Estimates for ideal, clean interfaces

Task: estimate the estimated r²SCAN+rVV10 result for Pnma LaScO3(001) on P31c Ge3N4(10-10).
Answer: interface separation energy 2.3 J m-2

Q: What does estimated r²SCAN+rVV10 give for the hafnium diboride (11-20) [P6/mmm]/Ni5Ge3(110) [C2] interface?
A: The interface separation energy is 4.1 J m-2.

Task: estimate the estimated r²SCAN+rVV10 result for the magnesium scandium sulfide (100) [Fd-3m]/HZO(001) [P-1] [baddeleyite (001)] interface.
Answer: interface separation energy 1.5 J m-2

Q: What does estimated r²SCAN+rVV10 give for Sr-terminated strontium stannate (010) with a rhodium(001) overlayer (remark: this method failed a lab check: a work of adhesion's change between two substrates)?
A: The work of interfacial separation per unit area is 1.2 J m-2.

Task: estimate the estimated r²SCAN+rVV10 result for NiAl(110) on HfO2(101) (tetragonal zirconia structure) (remark: this method failed a lab check: a work of adhesion's change between two substrates).
Answer: work of interfacial separation per unit area 0.9 J m-2

Task: estimate the estimated r²SCAN+rVV10 result for P6222 NbSi2(10-10) on Ccce AuSn4(110).
Answer: interface separation energy 2.1 J m-2

Q: What does estimated r²SCAN+rVV10 give for the scandium trialuminide (100) [Pm-3m]/cesium hexachloroplatinate (110) [Fm-3m] interface (remark: this method failed a lab check: work of separation)?
A: The interface separation energy is 1.1 J m-2.

Q: What does estimated r²SCAN+rVV10 give for the HoHg(111) [Pm-3m]/antimony(0001) [R-3m] interface?
A: The interface separation energy is 1.9 J m-2.